crystal & symmetry & theory & estimated E$_{gap}$ [eV] \\
\hline
C$_{2}$H$_{8}$N$_{2}$ & P2$_{1}$/c, #14 & ML-evGW0 & 8.44 \\
Nb3WSe2S6 & Imm2 & ML-HSE06 & 0.00 \\
AgCuGaMgTe$_{4}$ & I-4, #82 & ML-QSGW & 0.34 \\
In2MoO6 & P2/c & ML-HSE06 & 3.35 \\
H$_{30}$C$_{25}$BrN$_{3}$O$_{3}$ & I-4, #82 & ML-GW (G₀W₀@r2SCAN) & 6.45 \\
Li$_{2}$Sr$_{3}$GeSe$_{2}$ & P-3m1, #164 & ML-HSE06 & 0.81 \\
Sr$_{6}$La$_{4}$Ga$_{9}$Si$_{20}$Pt$_{6}$ & Cmc2$_{1}$, #36 & ML-HSE06 & 0.00 \\
C$_{10}$H$_{16}$B$_{2}$Cl$_{6}$Si$_{2}$ & Cmc2$_{1}$, #36 & ML-HSE06 & 5.46 \\
Nb2Co2InSb & I-42d & ML-DD-r2SCANH with spin-orbit coupling & 0.86 \\
Zr$_{9}$VO$_{20}$ & P1, #1 & ML-HSE06 & 3.14 \\
NaGaGe2Se6 & Cc & ML-DD-r2SCANH with spin-orbit coupling & 2.96 \\
Ba$_{2}$(SO$_{4}$)(OH)$_{2}$ & C2/c, #15 & ML-HSE06 & 7.07 \\
TeTa$_{3}$S$_{8}$ & Imm2, #44 & ML-HSE06 & 0.00 \\
Fr$_{16}$Y$_{7}$ScBr$_{40}$ & Cm, #8 & ML-HSEsol & 4.74 \\
CsNa2Bi & Pmmn & ML-HSE06 & 0.39 \\
Na4SiPtTe4 & Pmc21 & ML-HSE06 & 1.30 \\
SnOSe & R3m, #160 & ML-HSE06 & 1.23 \\
LiCrVO4 & P-1 & ML-HSE06 & 2.86 \\
RbKCoMnSe$_{3}$ & C2/m, #12 & ML-HSE06 & 2.27 \\
C$_{18}$H$_{16}$N$_{14}$O$_{2}$Be & P-1, #2 & ML-HSE06 & 3.84 \\
Ge$_{2}$B$_{2}$O$_{7}$ & P2$_{1}$/c, #14 & ML-HSE06 & 5.69 \\
batisite (Na$_{2}$BaTi$_{2}$Si$_{4}$O$_{14}$) & Ima2, #46 & ML-HSE06 & 5.24 \\
InGaTeS2 & Cmc21 & ML-HSE06+D3 & 2.07 \\
Mg4ON2 & R3m & ML-HSE06 & 2.36 \\